Surrogate-model predictions

| Compound | Symmetry | System | Theory | Result |
|---|---|---|---|---|
| monoclinic hafnium dioxide | P21/c, #14 | Nb(Hf)-Nb(Hf) associate | ML-HSE06 | Eb (isolated defects minus complex) for Nb(Hf)^{×} + Nb(Hf)^{×} → (Nb(Hf)–Nb(Hf))^{×} 0.13 eV |
| 4H-silicon carbide | - | Fe(i) diffusion, q=+3 | ML-predicted HSE06 | migration barrier 2.85 eV |